Surrogate-model predictions

Formula	Symmetry	System	Method	Remark	Result
B4 zinc oxide	-	Ga_Zn–Mn_Zn	surrogate HSE06	shallow levels aren't counted	ε(2+/+) − E_v 0.45 eV
alpha-alumina	R-3c	Mn_Al–Si_Al	ML-estimated HSE06	shallow levels aren't counted	ε(+/0) − E_v 3 eV
rutile titanium dioxide	-	Br_O–S_O	surrogate HSE06	shallow levels aren't counted	ε(3+/+) − E_v 1.58 eV
zincblende gallium arsenide	F-43m	arsenic-vacancy-assisted migration of arsenic-site chlorine, q = +1	ML-estimated r2SCAN	-	migration barrier 2.57 eV
beta-silicon carbide	-	Ni_i–O_i	surrogate HSE06	shallow levels aren't counted	ε(2+/+) − E_v 0.14 eV
zincblende zinc sulfide	F-43m	Pd_i migration, q = 0	ML-estimated r2SCAN	-	migration barrier 0.58 eV
hcp titanium	P63/mmc	titanium-vacancy-assisted migration of titanium-site bromine	surrogate r2SCAN	-	migration barrier 0.98 eV
α-quartz SiO2	P3221	P on O's site next to Sc on Si's site	ML-estimated HSE06	-	complex binding energy ((P_O–Sc_Si)²⁻ from P_O⁻ + Sc_Si⁻, energy cost of separating the pair) -0.79 eV
β-Si3N4	P63/m	C on N's site next to C on N's site	surrogate HSE06	-	complex binding energy ((C_N–C_N)²⁻ from C_N⁻ + C_N⁻, energy cost of separating the pair) -0.66 eV
B3 aluminum arsenide	-	Sn_Al–C_i	ML-estimated HSE06	shallow levels aren't counted	ε(+/0) − E_v 1.02 eV
2H-MoS2	P63/mmc	Hf on Mo's site next to interstitial Li	surrogate HSE06	-	complex binding energy ((Hf_Mo–Li_i)⁰ from Hf_Mo⁻ + Li_i⁺, energy cost of separating the pair) 0.49 eV
bixbyite indium oxide	Ia-3	Ta_In–Ti_In	ML-predicted HSE06	-	complex binding energy ((Ta_In–Ti_In)³⁺ from Ta_In²⁺ + Ti_In⁺, energy cost of separating the pair) -0.51 eV
2H-tungsten diselenide	P63/mmc	B_W–B_W	ML-estimated HSE06	-	complex binding energy (neutral defects, energy cost of separating the pair) 0.64 eV
NiSi2	Fm-3m	Cu migration by the vacancy mechanism, fluorite-type, on Si's site, paired with a vacancy of Si	surrogate r2SCAN	-	migration barrier 1.84 eV
ordered zincblende In0.5Ga0.5As	P-4m2	Pd_i migration, q = +1	estimated r2SCAN	-	migration barrier 0.28 eV
cubic Sc2O3	Ia-3	Sb on Sc's site next to interstitial C	surrogate HSE06	shallow levels aren't counted	ε(2-/4-) − E_v 5.61 eV
zincblende boron nitride	-	Cd_B–V_B	surrogate HSE06	-	complex binding energy (p-type limit, E_F = E_v, energy cost of separating the pair) 2.75 eV
rocksalt magnesium oxide	Fm-3m	Mn_i migration, q = 0	ML-predicted HSE06	-	migration barrier 0.24 eV
hexagonal lanthanum oxide	-	Ag_La–Sr_La	surrogate HSE06	-	complex binding energy ((Ag_La–Sr_La)⁰ from Ag_La⁰ + Sr_La⁰, energy cost of separating the pair) 0.72 eV
wurtzite AlN	P63mc	C on Al's site next to Si on N's site	ML-predicted HSE06	-	complex binding energy ((C_Al–Si_N)⁰ from C_Al⁺ + Si_N⁻, energy cost of separating the pair) 3.45 eV
diamond-cubic Ge	Fd-3m	Ta on Ge's site next to interstitial N	ML-predicted HSE06	-	complex binding energy ((Ta_Ge–N_i)⁺ from Ta_Ge⁺ + N_i⁰, energy cost of separating the pair) 0.66 eV
diamond-cubic silicon	Fd-3m	W_i migration, q = +1	estimated r2SCAN	-	migration barrier 1.76 eV
wurtzite gallium nitride	P63mc	Ta_i migration, q = 0	ML-estimated r2SCAN	-	migration barrier 1.33 eV
rutile tin dioxide	P42/mnm	Cl_O–Fe_i	ML-HSE06	shallow levels aren't counted	ε(4+/3+) − E_v 0.29 eV